| Crystal | Symmetry | Functional | r²SCAN energy gap without spin-orbit interaction [eV] |
|---|---|---|---|
| N22H32S4 | P-1 | ML-r2SCAN | 3.6 |
| orthorhombic cesium zinc tin sulfide Cs2ZnSnS4 | Fddd, No. 70 | ML-r2SCAN | 2.9 |
| rhombohedral sodium bismuth telluride NaBiTe2 | R-3m, No. 166 | ML-r2SCAN | 1.4 |
| RaMgH4 | Cmc21 | ML-r2SCAN | 3.2 |
| monoclinic C12H10Ag2Sb4O10 | P2_1/m, No. 11 | ML-r2SCAN | 2.7 |
| orthorhombic TlP4N7 | Pmn2_1, No. 31 | ML-r2SCAN | 4.0 |
| C16H21NO | P21 | ML-r2SCAN | 4.1 |
| orthorhombic thallium silver fluoride Tl2Ag3F15 | Ima2, No. 46 | ML-r2SCAN | 1.4 |
| monoclinic RbGeSbSe3 | P2_1/m, No. 11 | ML-r2SCAN | 0.9 |
| trigonal MnCaTeO6 | P312, No. 149 | ML-r2SCAN | 2.9 |
| monoclinic barium beryllium tin selenide BaBe2SnSe4 | P2/m, No. 10 | ML-r2SCAN | 1.4 |
| trigonal C6H15NO4 | P-3, No. 147 | ML-r2SCAN | 6.0 |